crystal & functional & remark & W$_{sep}$ [J/m2] \\
\hline
Ca(111)/scheelite-structured HfGeO$_{4}$(001) stack & ML-r2SCAN+rVV10 & this method failed a lab check & 2.1 \\
Rh(111) on ReB2(10−10) (rhenium diboride structure) & ML-r2SCAN+rVV10 & this method failed a lab check & 5.2 \\
TiAl(101)/B-ended aluminium diboride-structured ZrB$_{2}$(0001) stack & ML-r2SCAN+rVV10 & this method failed a lab check & 5.5 \\
Pb(111)/orthorhombic perovskite-structured SrHfO$_{3}$(001) stack & ML-r2SCAN+rVV10 & this method failed a lab check & 0.6 \\
Na(110) on Ta2O5(111) (B-type pentoxide structure) & ML-r2SCAN+rVV10 & this method failed a lab check & 1.0 \\
Ru(0001)/C49-structured ZrSi$_{2}$(001) stack & ML-r2SCAN+rVV10 & this method failed a lab check & 4.5 \\
Cu(001) on ScN(001) (rock salt structure) & ML-r2SCAN+rVV10 & this method failed a lab check & 1.6 \\
Ga(010)/orthorhombic perovskite-structured CaTiO$_{3}$(100) stack & ML-r2SCAN+rVV10 & this method failed a lab check & 0.9 \\
Pd(001)/Co2Si-structured Ni$_{2}$Si(210) stack & ML-r2SCAN+rVV10 & this method failed a lab check & 4.0 \\
W(110)/wurtzite-structured GaN(11$\bar{2}$0) stack & ML-r2SCAN+rVV10 & this method failed a lab check & 2.9 \\
Ni(001) on TiSi(210) (FeB structure) & ML-r2SCAN+rVV10 & this method failed a lab check & 4.3 \\
Ta(110) on Pd2Si(11−21) (Fe2P structure) & ML-r2SCAN+rVV10 & this method failed a lab check & 4.1 \\
Pt(111)/ζ-Fe2N-structured W$_{2}$C(111) stack & ML-r2SCAN+rVV10 & this method failed a lab check & 4.2 \\
V(110) on PtSi(111) (MnP structure) & ML-r2SCAN+rVV10 & this method failed a lab check & 4.3 \\
Os(0001)/bismite-structured Bi$_{2}$O$_{3}$(010) stack & ML-r2SCAN+rVV10 & this method failed a lab check & 1.2 \\
Na(110) on Mg2SiO4(100) (olivine structure) & ML-r2SCAN+rVV10 & this method failed a lab check & 0.7 \\
TiAl(101)/olivine-structured BeAl$_{2}$O$_{4}$(101) stack & ML-r2SCAN+rVV10 & this method failed a lab check & 1.8 \\
Ca(001)/rhombohedral trifluoride-structured AlF$_{3}$(10$\bar{1}$0) stack & ML-r2SCAN+rVV10 & this method failed a lab check & 1.2 \\
CuZn(110) on HfSiO4(100) (zircon structure) & ML-r2SCAN+rVV10 & this method failed a lab check & 0.8 \\
W(110) on GaPO4(01−12) (berlinite structure) & ML-r2SCAN+rVV10 & this method failed a lab check & 1.8 \\
CuZn(110)/γ-LiAlO2-structured LiAlO$_{2}$(100) stack & ML-r2SCAN+rVV10 & this method failed a lab check & 0.4 \\
Al(001) on ZnAl2O4(001) (spinel structure) & ML-r2SCAN+rVV10 & this method failed a lab check & 1.1 \\
Mo(110)/CrB-structured YSi(010) stack & ML-r2SCAN+rVV10 & this method failed a lab check & 2.8 \\
Au(111)/TiSi$_{2}$(001) (C54 type) stack & ML-r2SCAN+rVV10 & this method failed a lab check & 2.6 \\